| Compound | Space group | Theory | Compression modulus [GPa] |
|---|---|---|---|
| monoclinic Os4Ni5Pt3 | P2 | ML-DFT-r2SCAN | 291 |
| tetragonal AgFeIrAs2 | I-4m2 | ML-DFT-r2SCAN | 93 |
| Tb3Be6Al2 | Im-3m | ML-DFT-r2SCAN | 75 |
| tetragonal Lu3Ta6Fe6Si6B2 | I4/mmm | ML-DFT-r2SCAN | 164 |
| trigonal SrLa6Y4NiRu3 | P3m1 | ML-DFT-r2SCAN | 32.7 |
| cubic TaCu | Pm-3m | ML-DFT-r2SCAN | 195 |
| PrSc2Si4 | Immm | ML-DFT-r2SCAN | 98 |
| rhombohedral ZrTiC2 | R-3m | ML-DFT (LDA) | 259 |
| monoclinic LiV2Rh9O18 | Cm | ML-DFT-r2SCAN | 184 |
| C14H10N4O3 | P-1 | ML-r²SCAN+rVV10 | 14.5 |
| Pd2GeSi | P4/mmm | ML-DFT-r2SCAN | 147 |
| ThZr6O14 | Pmm2 | ML-r²SCAN+rVV10 | 204 |
| Li2Tl2SeS3 | C2 | ML-r²SCAN+rVV10 | 36.2 |
| monoclinic KNb2AsSe10 | Pc | ML-DFT-r2SCAN | 17.8 |
| rhombohedral YSc3GaNO | R-3m | ML-DFT-r2SCAN | 118 |
| monoclinic Ba3SrSn2Se6F4 | P21/c | ML-DFT-r2SCAN | 36.7 |
| hexagonal NdBeGe | P-6m2 | ML-DFT-r2SCAN | 91 |
| tetragonal Ra4Ca2Hf8In11Ag2 | P-4m2 | ML-DFT-r2SCAN | 49.6 |
| rhombohedral Sr5Nb3O12 | R3 | ML-r²SCAN+U | 103 |
| tetragonal Ca2BH2 | I4/mmm | ML-DFT-r2SCAN | 41.8 |
| monoclinic Cr6MoTc2 | C2/m | ML-DFT-r2SCAN | 169 |
| hexagonal Hf6CoZn2 | P-62m | ML-DFT-r2SCAN | 122 |
| triclinic CoFe3V2(SbO4)6 | P1 | ML-r²SCAN+U | 185 |
| tetragonal Am4Cu3Sn8 | P-42m | ML-DFT-r2SCAN | 63 |